Machine-learning estimates for real and hypothetical materials (not simulated directly)

We ran ML-r2SCAN+rVV10 on 2L-SnTe (remark: this method failed a lab check) and found that its interfacial work of separation is 0.39 J/m^2. We ran ML-r2SCAN+rVV10 on 2L-GeI<sub>2</sub> (remark: this method failed a lab check) and found that its interfacial work of separation is 0.20 J/m^2. We ran ML-r2SCAN+rVV10 on 2L-NbOBr<sub>2</sub> (remark: this method failed a lab check) and found that its interfacial work of separation is 0.23 J/m^2. When 2L-Pd<sub>2</sub>SbTe<sub>2</sub> is calculated with ML-r2SCAN+rVV10 (remark: this method failed a lab check), the interfacial work of separation is 0.59 J/m^2. We ran ML-r2SCAN+rVV10 on 2L-CsNbF<sub>6</sub> (remark: this method failed a lab check) and found that its interfacial work of separation is 0.26 J/m^2. When 2L-ThS<sub>2</sub> is calculated with ML-r2SCAN+rVV10 (remark: this method failed a lab check), the interfacial work of separation is 0.35 J/m^2. We ran ML-r2SCAN+rVV10 on 2L-Ta<sub>4</sub>Co<sub>2</sub>PdSe<sub>12</sub> (remark: this method failed a lab check) and found that its interfacial work of separation is 0.34 J/m^2. When bilayer CoSe is calculated with ML-r2SCAN+rVV10 (remark: this method failed a lab check), the interfacial work of separation is 0.38 J/m^2. We ran ML-r2SCAN+rVV10 on 2L-AgTeI (remark: this method failed a lab check) and found that its interfacial work of separation is 0.28 J/m^2. We ran ML-r2SCAN+rVV10 on bilayer TiTe5 (remark: this method failed a lab check) and found that its interfacial work of separation is 0.29 J/m^2. When bilayer CrHCl is calculated with ML-r2SCAN+rVV10 (remark: this method failed a lab check), the interfacial work of separation is 0.25 J/m^2. When 2L-Os<sub>3</sub>Te<sub>2</sub> is calculated with ML-r2SCAN+rVV10 (remark: this method failed a lab check), the interfacial work of separation is 0.44 J/m^2. We ran ML-r2SCAN+rVV10 on 2L-PdSeS (remark: this method failed a lab check) and found that its interfacial work of separation is 0.41 J/m^2. We ran ML-r2SCAN+rVV10 on bilayer MgCl2 (group 164) (remark: this method failed a lab check) and found that its interfacial work of separation is 0.17 J/m^2. We ran ML-r2SCAN+rVV10 on 2L-Ta<sub>3</sub>HfSe<sub>8</sub> (remark: this method failed a lab check) and found that its interfacial work of separation is 0.34 J/m^2. We ran ML-r2SCAN+rVV10 on 2L-WSSe (remark: this method failed a lab check) and found that its interfacial work of separation is 0.35 J/m^2. When bilayer Sb2Te2O is calculated with ML-r2SCAN+rVV10 (remark: this method failed a lab check), the interfacial work of separation is 0.32 J/m^2. When 2L-NiS is calculated with ML-r2SCAN+rVV10 (remark: this method failed a lab check), the interfacial work of separation is 0.45 J/m^2. When 2L-V<sub>2</sub>S<sub>3</sub> is calculated with ML-r2SCAN+rVV10 (remark: this method failed a lab check), the interfacial work of separation is 0.36 J/m^2. We ran ML-r2SCAN+rVV10 on 2L-Cu<sub>3</sub>Te<sub>2</sub>O<sub>6</sub>Br<sub>2</sub> (remark: this method failed a lab check) and found that its interfacial work of separation is 0.27 J/m^2. We ran ML-r2SCAN+rVV10 on bilayer WAg2S4 (remark: this method failed a lab check) and found that its interfacial work of separation is 0.24 J/m^2. We ran ML-r2SCAN+rVV10 on 2L-As<sub>2</sub>SO<sub>6</sub> (remark: this method failed a lab check) and found that its interfacial work of separation is 0.31 J/m^2. When 2L-SiSb<sub>2</sub>Te<sub>4</sub> is calculated with ML-r2SCAN+rVV10 (remark: this method failed a lab check), the interfacial work of separation is 0.33 J/m^2. We ran ML-r2SCAN+rVV10 on bilayer ThS2I2 (remark: this method failed a lab check) and found that its interfacial work of separation is 0.21 J/m^2.